Surrogate-model predictions

compound  space group  case  functional  remark  result
diamond cubic Si  -  Te at a Si site next to substitutional Ti on the Si sublattice  ML-estimated HSE06  shallow levels aren't counted  transition level above valence band (+2/+1) 0.66 eV
HfZrO4  Pc  migration of interstitial Cu, ordered ferroelectric, charge +2  estimated r2SCAN  -  rate-limiting migration barrier 1.78 eV
α-quartz SiO2  -  Mg_Si-Na_Si pair  estimated HSE06  -  binding energy (attraction positive) for Mg_Si(-2) + Na_Si(-1) → Mg_Si–Na_Si(-3) 0.49 eV
polar orthorhombic HfO2  -  Al substituting for Hf next to Sn in place of one Hf atom  ML-estimated HSE06  -  binding energy of the complex formed via Al_Hf(+1) + Sn_Hf(0) → Al_Hf–Sn_Hf(+1) 0.3 eV
β-Si3N4  -  single Ga atom replacing N with one Si atom in place of a host N atom as its nearest neighbour  surrogate HSE06  -  charge-neutral pair binding energy 2.09 eV
GaAs  F-43m  interstitial lutetium diffusion, zinc-blende, charge +3  surrogate HSE06  -  kinetic barrier to long-range diffusion 1.79 eV
monoclinic ZrO2  -  Cu_Zr-N_O pair  estimated HSE06  -  defect-pair binding energy for Cu_Zr(-1) + N_O(+3) → Cu_Zr–N_O(+2) 3.63 eV
Al2O3  C2/m  Mn on Al moving with a neighbouring V_Al carrying total charge -3, θ-phase  ML-estimated r2SCAN  -  energy barrier for diffusion (excluding formation) 2.57 eV
w-AlN  -  Zn at an Al site next to interstitial Ni  ML-estimated HSE06  shallow levels aren't counted  ε(0/-1) above the valence band maximum 3.27 eV
4H-SiC  -  Mg_Si-Si_C complex  estimated HSE06  -  binding energy of the complex formed via Mg_Si(+1) + Si_C(+1) → Mg_Si–Si_C(+2) 2.65 eV
TaC  -  Zn_Ta + V_Ta complex, rock-salt  ML-r2SCAN  -  migration barrier 4.35 eV
cubic BN  -  oxygen replacing a nitrogen atom paired with yttrium on the boron site  surrogate HSE06  -  energy lowering upon pairing, O_N(+1) + Y_B(0) → O_N–Y_B(+1) 1.35 eV